Machine-learning estimates, not calculations

ML-estimated HSE run on Si, defect pair of a substitutional O impurity and a substitutional Pt impurity finished: complex binding energy (energy released on pairing) for neutral pair from neutral constituents = 1.95 eV
ML-estimated HSE run on alpha-quartz SiO₂ (space group P3₂21), defect pair of a substitutional Ag impurity at the Si site and a substitutional Mg impurity at the Si site finished: complex binding energy (energy released on pairing) for (Ag_Si–Mg_Si)⁺¹ from Ag_Si⁰ + Mg_Si⁺¹ = 2.7 eV
estimated HSE run on monoclinic ZrO₂, defect pair of a substitutional Ca impurity at the Zr site and a substitutional W impurity at the Zr site finished: complex binding energy (energy released on pairing) for (Ca_Zr–W_Zr)⁺² from Ca_Zr⁰ + W_Zr⁺² = 0.34 eV
surrogate HSE run on alpha-Al₂O₃ (space group R3̄c), defect pair of a substitutional Ag impurity at the Al site and a substitutional Ca impurity at the Al site finished: complex binding energy (energy released on pairing) for neutral pair from neutral constituents = 0.87 eV
ML-predicted HSE run on beta-Si₃N₄, defect pair of a substitutional Y impurity at the Si site and a vacant Si site finished: complex binding energy (energy released on pairing) for (Y_Si–Va_Si)⁻¹ from Y_Si⁻¹ + Va_Si⁰ = 1.99 eV
estimated HSE run on 4H-SiC (space group P6₃mc), defect pair of H in an interstitial position and Ni in an interstitial position finished: complex binding energy (energy released on pairing) for (Hᵢ–Niᵢ)⁺¹ from Hᵢ⁺¹ + Niᵢ⁰ = 0.87 eV
ML-estimated HSE run on monoclinic HfO₂, defect pair of a substitutional N impurity at the O site and N in an interstitial position finished: complex binding energy (energy released on pairing) for (N_O–Nᵢ)⁻² from N_O⁻¹ + Nᵢ⁻¹ = -0.09 eV
ML-HSE run on gallium nitride GaN, defect pair of a substitutional Ge impurity at the Ga site and a native Ga interstitial finished: complex binding energy (energy released on pairing) for (Ge_Ga–Gaᵢ)⁺⁴ from Ge_Ga⁺¹ + Gaᵢ⁺³ = -1.53 eV
ML-HSE run on 2H-WS₂, defect pair of a substitutional C impurity at the S site and F in an interstitial position finished: complex binding energy (energy released on pairing) for neutral pair from neutral constituents = 0.55 eV
estimated HSE run on gallium arsenide GaAs, defect pair of a substitutional Al impurity at the Ga site and an As-on-Ga antisite defect finished: complex binding energy (energy released on pairing) for (Al_Ga–As_Ga)⁺² from Al_Ga⁰ + As_Ga⁺² = -0.01 eV
ML-estimated HSE run on HfSiO₄ (space group I4₁/amd), defect pair of a substitutional C impurity at the Si site and a Si-on-Hf antisite defect finished: complex binding energy (energy released on pairing) for Fermi energy at the valence band edge = 0.17 eV
ML-predicted HSE run on wurtzite AlN (space group P63mc), As on N's site next to Te on N's site finished: complex binding energy (energy released on pairing) for (As_N–Te_N)⁺³ from As_N⁺² + Te_N⁺¹ = 0.15 eV
surrogate HSE run on hafnium zirconium oxide HfZrO₄ (space group Pc), defect pair of a substitutional S impurity at the O site and a substitutional Zn impurity at the Zr site, an ordered alloy finished: complex binding energy (energy released on pairing) for (S_O–Zn_Zr)⁺⁴ from S_O⁺⁴ + Zn_Zr⁰ = 4.6 eV
estimated HSE run on 2H-MoS₂ (space group P6₃/mmc), defect pair of a substitutional Y impurity at the Mo site and a substitutional Zr impurity at the Mo site finished: complex binding energy (energy released on pairing) for Fermi energy at the conduction band edge = -1.48 eV
ML-estimated HSE run on hexagonal BN, defect pair of Cl in an interstitial position and Mn in an interstitial position finished: complex binding energy (energy released on pairing) for (Clᵢ–Mnᵢ)⁻¹ from Clᵢ⁻¹ + Mnᵢ⁰ = 1.09 eV
ML-estimated HSE run on zinc oxide ZnO, defect pair of a substitutional F impurity at the O site and a substitutional Sr impurity at the Zn site finished: complex binding energy (energy released on pairing) for (F_O–Sr_Zn)⁺¹ from F_O⁺¹ + Sr_Zn⁰ = 0.28 eV
ML-estimated HSE run on Ge, defect pair of a substitutional Sn impurity and Mn in an interstitial position finished: complex binding energy (energy released on pairing) for Fermi energy at the valence band edge = 0.07 eV
ML-predicted HSE run on β-Ga₂O₃ (space group C2/m), defect pair of a substitutional Zr impurity at the Ga site and Cl in an interstitial position finished: complex binding energy (energy released on pairing) for (Zr_Ga–Clᵢ)⁰ from Zr_Ga⁺¹ + Clᵢ⁻¹ = 0.98 eV
ML-predicted HSE run on indium gallium zinc oxide InGaZnO₄ (space group P2/m), gallium–zinc divacancy, an ordered alloy finished: complex binding energy (energy released on pairing) for (Va_Ga–Va_Zn)⁻⁴ from Va_Ga⁻² + Va_Zn⁻² = -0.74 eV